Source of all values: a machine-learned model estimating the named method's output, not calculations or measurements. Some random noise has been added.

The estimated r2SCAN interfacial dopant segregation energy for Mg on the Si sublattice located at the Si(111)/Al boundary (remark: an idealized interface) is -1.5 eV.
Estimated best-site segregation energy (interface minus semiconductor interior) for one B atom in an interstitial position at the interface between Gd3Si5 (AlB2 type with ordered vacancies) and Si(110) (remark: an idealized interface) (estimated r2SCAN): about -4.49 eV.
Entry for an interface between W and Si(111) containing a single N atom replacing Si (remark: an idealized interface): estimated r2SCAN segregation energy (dopant energy at the best interface site minus that inside the semiconductor) = -1.1 eV.
Using estimated r2SCAN, we find that the best-site segregation energy (interface minus semiconductor interior) for an interface between CoSi2 and Si(110) containing substitutional Al on the Si site (remark: an idealized interface) is -1.4 eV.
The estimated r2SCAN result for the dopant segregation energy (best interface site relative to the semiconductor interior, negative if the interface is preferred) of an interstitial Sc atom at the Si(111) face beneath a layer of VIr (relaxed from COD 2310206) (remark: an idealized interface) is about -3.49 eV.
The estimated r2SCAN number for the dopant segregation energy (positive if the dopant prefers the semiconductor interior to every interface site) of the F interstitial placed at the CaGe (CrB type)-on-SiGe(001) interface (remark: an idealized interface) is about -3.3 eV.
We report the estimated r2SCAN minimum segregation energy (interface minus semiconductor interior, at the most favourable site) for the Cl_i defect at the interface of SiGe(001) with an overlayer of amorphous Si0.6Ca0.4O1.16N0.29 (remark: an idealized interface; a learned potential made the glass) as -1.6 eV.
For reference, the estimated r2SCAN interface segregation energy for Al at a site normally held by Si at the interface of Si(001) with an overlayer of alpha-FeSi2 (tetragonal) (remark: an idealized interface) is -1.6 eV.
Evaluating the segregation energy (dopant energy at the best interface site minus that inside the semiconductor) for a substitutional Al atom at the buried interface of HfMo2 (relaxed from COD 1522747)-covered SiGe(001) (remark: an idealized interface) with estimated r2SCAN gives -1.21 eV.
The segregation energy (dopant energy at the best interface site minus that inside the semiconductor) for the Mo_i defect at the interface between TiIr3 and Si(001) (remark: an idealized interface), according to estimated r2SCAN, is -2.1 eV.
In the estimated r2SCAN description of an extra S atom between lattice sites at the plane of contact between amorphous Hf2La2O7 and Si(001) (remark: an idealized interface; a learned potential made the glass), the dopant segregation energy (positive if the dopant prefers the semiconductor interior to every interface site) is -2.6 eV.
Result for Cl at an interstitial site at the plane of contact between PtGe and Si(001) (remark: an idealized interface), estimated r2SCAN level, interface segregation energy (lowest-energy interface site minus semiconductor bulk site): -1.31 eV.
For the dopant segregation energy of the Ti_i defect placed at the amorphous Y0.8Al0.2O1.5-on-Si(001) interface (remark: an idealized interface; a learned potential made the glass), estimated r2SCAN yields -1.02 eV.
The table lists the estimated r2SCAN interface segregation energy for B occupying one Ge site where Y3Si5 meets Ge(001) (remark: an idealized interface) as -1.04 eV.
